# Surrogate-model predictions for materials that may not exist

## Y4In2CuPd9Au3 in P3m1
ML-DFT (r2SCAN) results
ε″ (interband, 2 eV): 12